Estimates, from a fitted model

# ML-estimated bulk modulus [GPa]
AlNi0.4Cu0.6 = 133
CaCoN = 103
Li2MgS2O12K8 (P21/c) = 39.2
CeNi2P2 = 110
Tl0.7Na0.3Ni2Se2 = 53
Mg0.94Cd0.06S = 76
Sm2CaGa2S7 = 62
CoCrFeSn (Im-3m) = 160
Pt0.3Au0.7 = 203
K1.31Na0.69NiC2O6 = 55
Ba1.6Cu0.4NiSi2O7 (C2/c) = 90
CaLa2Cd2P4 = 61
Eu2C3 = 70
MnVFeW = 231
LiTiSi2O6 = 118
Ta0.15Nb2.85In0.539Te4 = 74